# Approximate values from a learned model for real and hypothetical materials (not calculations)

Calculations on the triclinic CeTa<sub>5</sub>Al<sub>3</sub>V<sub>6</sub>Pt<sub>2</sub>(101) surface (P-1) with ML-DFT-r2SCAN yield a specific surface energy of 2.31 J m⁻².
Calculations on Ge<sub>26</sub>Si<sub>33</sub>Te<sub>41</sub> glass with ML-r²SCAN+rVV10 (remark: a learned potential made the glass) yield a Young's modulus of 37.3 GPa.
With ML-DFT-r2SCAN, we obtain for CoRh2 (Immm) a ΔE<sub>f</sub> of 0.06 eV/atom.
Calculations on the junction between β-(Al<sub>0.625</sub>Ga<sub>0.375</sub>)<sub>2</sub>O<sub>3</sub> and β-(Al<sub>0.375</sub>Ga<sub>0.625</sub>)<sub>2</sub>O<sub>3</sub>, coherently strained to (010)-oriented β-Al<sub>0.75</sub>In<sub>0.5</sub>Ga<sub>0.75</sub>O<sub>3</sub> with an ML model of a dielectric-dependent hybrid+SOC (remark: this method failed a lab check) yield a valence-band offset (β-Al<sub>1.25</sub>Ga<sub>0.75</sub>O<sub>3</sub> minus β-Al<sub>0.75</sub>Ga<sub>1.25</sub>O<sub>3</sub>) of -0.10 eV.
With ML-r²SCAN+rVV10, we obtain for the trigonal platinum disulfide(0001) surface (P-3m1) an ionisation energy of 5.92 eV.
Calculations on hexagonal Mn<sub>3</sub>CuO<sub>2</sub> (manganese copper oxide) (P6<sub>3</sub>mc) with ML-r²SCAN+U+rVV10 yield an elastic shear modulus of 32.5 GPa.
With ML-DFT-r2SCAN, we obtain for a-SiO<sub>2</sub>/(Mg,Sr)O<sub>x</sub>/a-HfO<sub>2</sub> (Mg:Sr = 50:50 in the interlayer) (remark: a learned potential made the glass; this method failed a lab check; the HfO2 is largely crystalline) a threshold voltage shift ΔV<sub>th</sub> of -0.820 V.
With ML-DFT-r2SCAN, we obtain for tetragonal Ag<sub>2</sub>TaNbO<sub>6</sub> (silver tantalum niobium oxide) (P4/mmm) a bulk elastic modulus of 204 GPa.
With ML-DFT-HSE06, we obtain for a vacant O site (Va<sub>O</sub>) in monoclinic cesium tantalate (C2/m) (remark: further charges may be stable) a (1+/0) donor level above the valence band of 4.24 eV.
Calculations on yttrium in aluminum at 850 K with ML-DFT-r2SCAN yield a Gibbs energy of GB segregation of -0.90 eV.
Calculations on orthorhombic Cu<sub>2</sub>BiO<sub>3</sub> (copper bismuth oxide) (Pnna) with ML-DFT-r2SCAN yield a bulk elastic modulus of 66 GPa.
With ML-r²SCAN+rVV10, we obtain for a stack of two NiCl<sub>2</sub>O<sub>8</sub> monolayers (remark: this method failed a lab check) a work of separation of 0.186 J m⁻².
With ML-DFT-r2SCAN, we obtain for tetragonal Sr-Cu-Sn compound SrCuSn<sub>3</sub> (I4mm) a resistivity ρ at 300 K of 19.8 uOhm cm.
Calculations on the (103) surface of Dy3Co6Ge5 (Immm) with ML-DFT-r2SCAN yield a vacuum work function of 3.85 eV.
With ML-r²SCAN+rVV10, we obtain for hexagonal Te<sub>3</sub>Sr<sub>3</sub>Sb<sub>4</sub>P<sub>2</sub> (P-62m) a bulk elastic modulus of 38.6 GPa.
With ML-DFT-r2SCAN, we obtain for Mg3Mn2N4 (C2/m) an estimated band gap E<sub>g</sub> of 0.00 eV.